# Output of a DFT surrogate (not simulated directly)

Formula, Symmetry, Method, Polaron binding energy E_pol (electron) [meV]
CsLiTiGe4Se13, P21/c, ML-DFT-r2SCAN, 54
orthorhombic calcium stannate, -, ML-DFT-r2SCAN, 122
monoclinic Mg2Si2NP3, C2, ML-r2SCAN+rVV10 and r2SCAN, 23
rhombohedral CdCs4As2, R-3m, ML-r2SCAN+rVV10 and r2SCAN, 18
monoclinic AlBaLiP2, C2/m, ML-r2SCAN+rVV10 and r2SCAN, 32
orthorhombic Zn3Sm4S10O17, Pbcn, ML-DFT-r2SCAN, 216
monoclinic Zn4CaS5, C2/m, ML-DFT-r2SCAN, 37
CsGaH4, P42/nmc, ML-DFT-r2SCAN, 133
orthorhombic CaSe2O5 (calcium diselenite), Pbcn, ML-DFT-r2SCAN, 208
tetragonal Fe2CaSr4O8, I4/mmm, ML-DFT-r2SCAN, 254
orthorhombic InScSr2S5, Cmc21, ML-r2SCAN+rVV10 and r2SCAN, 63
monoclinic GaInCu2Te2Se2, C2, ML-r2SCAN+rVV10 and r2SCAN, 2
tetragonal MgBa2N2, I4/mmm, ML-DFT-r2SCAN, 66
tetragonal Sn5CaBa4O15, P4/mmm, ML-DFT-r2SCAN, 88
tetragonal Ga3AlLu3Sb6As, P-4m2, ML-r2SCAN+rVV10 and r2SCAN, 9
rhombohedral CuP2Se2S2, R-3m, ML-r2SCAN+rVV10 and r2SCAN, 6
orthorhombic GaInMg2O5, Ima2, ML-DFT-r2SCAN, 102
orthorhombic Ta3NaO8, Ibam, ML-DFT-r2SCAN, 205
Rb2PdBr4, P4/mmm, ML-r2SCAN+rVV10 and r2SCAN, 60
monoclinic W2SnO8, C2/m, ML-r2SCAN+rVV10 and r2SCAN, 168
tetragonal Al2PAs, P-4m2, ML-r2SCAN+rVV10 and r2SCAN, 12
rhombohedral Hf3YLa3O12, R-3, ML-DFT-r2SCAN, 340
orthorhombic Li2Cr2O7 (lithium dichromate), Fdd2, ML-DFT-r2SCAN, 320
hexagonal Nb2Ba4O9, P63/m, ML-DFT-r2SCAN, 238
rhombohedral Ta6ScN11, R32, ML-DFT-r2SCAN, 79
orthorhombic Cs3NO4, Pnma, ML-DFT-r2SCAN, 129
ScBiO4, P2/c, ML-DFT-r2SCAN, 85
La3TaO7, Cmcm, ML-DFT-r2SCAN, 283
orthorhombic ScAuSrSeS2, Cmcm, ML-DFT-r2SCAN, 65
orthorhombic Sr2Ca3Si2N6, Fdd2, ML-DFT-r2SCAN, 90
monoclinic BeCu2SiSe4, Pc, ML-DFT-r2SCAN, 7